La5Rh2F12 (C2/m); ML-r²SCAN; formation energy from the elements -3.67 eV atom⁻¹